# A fitted model's guesses for materials that may not exist (not first-principles results)

- amorphous Ti20.3Si16.6O41.6N21.5: ML-HSE06 hybrid DFT (remark: a learned potential made the glass) estimated Eg including tail states 2.88 eV
- Ga2GeS4 in C2/m, #12, neutral vacant gallium site (VGa), Ga-rich conditions: ML-r²SCAN+rVV10 formation energy E_f 1.90 eV
- CoMg2CaRb3H10 in P-1, #2: ML-r2SCAN meta-GGA hole effective mass 8.2 m0
- Ga8Pd4Ca in I4/mmm, #139: ML-r2SCAN meta-GGA formation energy -0.52 eV per atom